Rough figures, taken from calculations and perturbed at random

{"formula": "BN", "sg": "P63/mmc", "case": "Ru migration by the interstitial mechanism, hexagonal, charge +1, unpaired electrons: 1", "xc": "approximate r2SCAN", "remark": "If the spin changes on the way, to 3 unpaired electrons, the barrier in r2SCAN could be as low as 1.15 eV; If the spin changes on the way, to 3 unpaired electrons, the barrier in HSE06 could be as low as 1.23 eV", "migration barrier (within the (0 0 1) plane) [eV]": 1.62}